Machine-learning estimates, not calculations

A nearest-neighbor Mg_Hf–O_i pair in baddeleyite-type hafnia was studied in ML-estimated HSE, where its complex binding energy for Mg_Hf^2- + O_i^2- → (Mg_Hf–O_i)^4- (positive means attraction) equals -0.52 eV.